ML estimates for known or invented materials (not calculations)

Task: estimate the ML-DFT (r2SCAN) result for BiCu4F20Na6Rb (space group I422, tetragonal).
Answer: largest harvesting figure 0.07 GPa

Task: estimate the ML-DFT (r2SCAN) result for AgNbS3 (space group R3c, rhombohedral).
Answer: largest harvesting figure 22.73 GPa

Task: estimate the ML-DFT (r2SCAN) result for LiMoNbO6 (space group P-421m, tetragonal).
Answer: largest harvesting figure 6.77 GPa

Q: What does ML-r²SCAN+U and HSE06 give for RbMn2GeO6 (space group R3)?
A: The largest harvesting figure is 1.11 GPa.

Q: What does ML-DFT (r2SCAN) give for scandium orthotantalate (space group Pnc2, orthorhombic)?
A: The largest harvesting figure is 17.58 GPa.

Q: What does ML-r²SCAN+rVV10 and r²SCAN give for Ca2OTe (space group I-42d, tetragonal)?
A: The largest harvesting figure is 6.95 GPa.

Q: What does ML-DFT (r2SCAN) give for gallium orthoniobate (space group Pnc2, orthorhombic)?
A: The largest harvesting figure is 19.67 GPa.

Task: estimate the ML-DFT (r2SCAN) result for OSrTeZn (space group R3m, rhombohedral).
Answer: largest harvesting figure 1.55 GPa

Task: estimate the ML-DFT (r2SCAN) result for LaAlCO (space group P63mc).
Answer: largest harvesting figure 9.19 GPa

Task: estimate the ML-DFT (r2SCAN) result for Cd2GeP4Si (space group I-4, tetragonal).
Answer: largest harvesting figure 0.19 GPa

Q: What does ML-DFT (r2SCAN) give for AlCa2CuO5 (space group Cmc21, orthorhombic)?
A: The largest harvesting figure is 3.56 GPa.

Task: estimate the ML-DFT (r2SCAN) result for BaCd3S4 (space group P-43m, cubic).
Answer: largest harvesting figure 2.58 GPa

Task: estimate the ML-DFT (r2SCAN) result for CuInO4P (space group P21, monoclinic).
Answer: largest harvesting figure 1.12 GPa

Q: What does ML-DFT (r2SCAN) give for LiMnPS4 (space group I-4)?
A: The largest harvesting figure is 0.92 GPa.

Q: What does ML-DFT (r2SCAN) give for MgZnSi2As4 (space group I-4)?
A: The largest harvesting figure is 0.08 GPa.

Task: estimate the ML-DFT (r2SCAN) result for Cd3HgTe4 (space group Amm2, orthorhombic).
Answer: largest harvesting figure 0.08 GPa